ML-r2SCAN meta-GGA gives U2Zn4P4AuO21 in P-1, no. 2 an estimated minimum direct energy gap of 1.2 eV.
ML-r²SCAN+rVV10 gives C12H32Br2CuO10 in P-1 an estimated minimum direct energy gap of 1.5 eV.
ML-HSE06+D3 gives Ag2CdGeSeS3 in P1, no. 1 an estimated minimum direct energy gap of 1.7 eV.
ML-HSE06 hybrid DFT gives GaGeAsS in P-6m2, no. 187 an estimated minimum direct energy gap of 1.5 eV.
ML-HSE06 hybrid DFT gives Li6O2(O2) in C2/m an estimated minimum direct energy gap of 5.4 eV.
ML-r²SCAN+U predicts that AgNiAl2O4 in C2/m has an estimated minimum direct energy gap of 1.1 eV.
ML-r²SCAN+U gives MgMn4P4O16 in Pc, no. 7 an estimated minimum direct energy gap of 1.1 eV.
ML-HSE06 hybrid DFT predicts that Mg4MnAl3Cl4O24 in P21, no. 4 has an estimated minimum direct energy gap of 2.4 eV.
ML-HSE06 hybrid DFT gives Ra3Nb2O8 in Pc, no. 7 an estimated minimum direct energy gap of 5.4 eV.
ML-r²SCAN+rVV10 predicts that Y10Sc2Ag2Se19 in P1, no. 1 has an estimated minimum direct energy gap of 1.6 eV.
ML-HSE06 hybrid DFT predicts that NaAlWO5 in C2/c, no. 15 has an estimated minimum direct energy gap of 4.0 eV.
ML-HSE06 hybrid DFT gives BaAsP in Cc an estimated minimum direct energy gap of 1.1 eV.
ML-r2SCAN meta-GGA predicts that GaPOS3 in P1, no. 1 has an estimated minimum direct energy gap of 3.5 eV.
ML-HSE06 hybrid DFT predicts that RbLaMgSe3 in Cmcm, no. 63 has an estimated minimum direct energy gap of 3.4 eV.
ML-HSE06 hybrid DFT predicts that BaPu(AsS4)2 in I-4, no. 82 has an estimated minimum direct energy gap of 1.5 eV.
ML-r²SCAN+rVV10 gives C10H14Cl2MnN2O2 in P-1, no. 2 an estimated minimum direct energy gap of 2.1 eV.